Approximate values from a learned model.

ML-r2SCAN+rVV10 predicts that a film of cubic TiN(100) on orthorhombic CdP2(110) (remark: this method failed a lab check) has an ideal work of separation of 0.7 J/m^2.
ML-r2SCAN+rVV10 predicts that a film of monoclinic Y2SiO5(10-1) on orthorhombic Ag2SeO4(001) (remark: this method failed a lab check) has an ideal work of separation of 1.1 J/m^2.